Rough figures, taken from calculations and perturbed at random.

The table lists the approximate HSE06 hybrid DFT binding energy Eb for neutral defects (positive if bound) for a pair made of an In substitutional and an interstitial F atom in silicon as 1.8 eV.
Q: What is the approximate r2SCAN meta-GGA unrelaxed interfacial separation energy per unit area for the a-SiO2/NbNi interface (remark: a learned potential made the glass)? A: 1.46 J/m^2.
For Be in place of Ga or In at the interface of In0.25Ga0.75As on GaAs(001) (0.78×10¹⁴ per cm²), the ΔE_seg (GaAs bulk → interface) at the approximate r2SCAN meta-GGA level of theory is -0.05 eV.
This section concerns Ni2P on GaN(10-10) (remark: this method failed its lab check), whose Schottky barrier to the valence band in approximate r2SCAN with HSE06 band edges is 2.4 eV.
According to approximate HSE06 hybrid DFT, the binding energy Eb for neutral defects (positive if bound) for a pair made of a La-on-Sr substitution and a Sc-on-Ti substitution in antiferrodistortive strontium titanate (remark: sensitive to the host's soft mode; the perfect host can distort, which the reference lacks) equals about 2.8 eV.
The approximate r2SCAN+rVV10 with HSE06 band edges functional places the Schottky barrier to the conduction band for the Pt2B(0001)/PbS(100) interface (remark: this method failed a lab check: a barrier's change between two metals on one substrate) at about 0.1 eV.
Density functional theory with approximate r2SCAN meta-GGA puts the migration barrier height along [0 0 1] for interstitial Ta (Ta_i) diffusion in β-gallium oxide (q=+3) (remark: In r2SCAN a form with the displaced host atom further from the guest, or the host further rearranged, lies up to 0.5 eV below the lowest compact form) at 1.3 eV.
In the approximate r2SCAN+rVV10 with HSE06 band edges description of the RbErO2(10-14)/SnS(100) heterojunction (remark: 4f levels left out), the valence band discontinuity ΔEv (positive if higher in the film) is -1.76 eV.
We report the approximate HSE06 hybrid DFT migration barrier height along [0 0 1] for interstitial Cu (Cu_i) diffusion in polar orthorhombic hafnium oxide (q=+2, unpaired electrons: 1) as 2.02 eV.
We report the approximate r2SCAN meta-GGA partition energy in In0.5Al0.5As relative to In0.5Ga0.5As for interfacial As-site Sb in the In0.5Al0.5As/In0.5Ga0.5As(001) heterostructure (1.44×10¹⁴ per cm²) as 0.12 eV.
Based on approximate HSE06 hybrid DFT, the binding energy Eb for C_O^-2 + Si_Al^-1 ⇌ (C_O–Si_Al)^-3 (positive if bound) for a pair made of a C-on-O substitution and a Si-on-Al substitution in alpha-alumina (R-3c, rhombohedral) is estimated at 1.0 eV.
The approximate r2SCAN meta-GGA functional places the diffusion barrier in the (1 0 0) plane (upper limit) for interstitial Co (Co_i) diffusion in orthorhombic disilicon dinitride oxide (q=0, unpaired electrons: 1) at about 2.4 eV.
The approximate HSE06 hybrid DFT number for the (+1/0) thermodynamic transition level above the valence band edge of a pair made of a Hf-on-Al substitution and a Hf-on-Al substitution in sapphire (alumina) is 6.1 eV.
For a pair made of a Mn-on-Ga substitution and a S-on-N substitution in gallium nitride, we find the approximate HSE06 hybrid DFT binding energy Eb for n-type limit, EF = Ec (positive if bound) to be about 0.77 eV.
If approximate HSE06 hybrid DFT is used for Be migration by the vacancy mechanism in ZnO (P63mc, wurtzite, on Zn's site, paired with a vacancy of Zn, charge -2), the resulting migration energy (Em) for three-dimensional transport is about 1.65 eV.
We report the approximate r2SCAN meta-GGA highest TS energy among impurity hops for the Ge–vacancy pair moving on the Ti sublattice in rutile titanium dioxide (q=-4) as about 1.51 eV.
